Machine-learning estimates, not calculations

| crystal | space group | system | theory | remark | result |
|---|---|---|---|---|---|
| tetragonal tin monoxide | No. 129 | vacancy-mediated C diffusion on the O sublattice, +2 charge state | surrogate hybrid DFT (HSE06) | - | migration barrier 1.47 eV |
| monoclinic hafnia | - | interstitial O next to a Lu dopant on a Hf site | estimated hybrid DFT (HSE06) | shallow levels aren't counted | transition level above valence band (0/-1) 1.22 eV |
| sinoite (disilicon dinitride oxide) | - | N vacancy defect next to a Cu dopant on a Si site | estimated hybrid DFT (HSE06) | shallow levels aren't counted | transition level above valence band (-3/-4) 6.21 eV |
| aluminum nitride | - | La dopant on an Al site next to a Fe dopant on an Al site | ML-predicted hybrid DFT (HSE06) | - | binding energy (positive if they attract) (Fe_Al(-1) + La_Al(0) → Fe_Al–La_Al(-1)) 0.22 eV |
| germanium | - | substitutional Se atom next to a substitutional Pt atom | ML-estimated hybrid DFT (HSE06) | - | binding energy (positive if they attract) (Pt_Ge(0) + Se_Ge(+2) → Pt_Ge–Se_Ge(+2)) 0.83 eV |
| zinc-blende GaAs | F-43m | Br on As's site next to Sn on Ga's site | ML-hybrid DFT (HSE06) | shallow levels aren't counted | transition level above valence band (+3/+1) 0.48 eV |
| 2H-molybdenum disulphide | - | Fe interstitial defect next to a Cl dopant on a S site | surrogate hybrid DFT (HSE06) | - | binding energy (positive if they attract) (Cl_S(+1) + Fe_i(+1) → Cl_S–Fe_i(+2)) -0.33 eV |
| rutile titanium dioxide | No. 136 | P hopping between interstitial positions, +1 charge state | ML-predicted hybrid DFT (HSE06) | - | migration barrier 1.11 eV |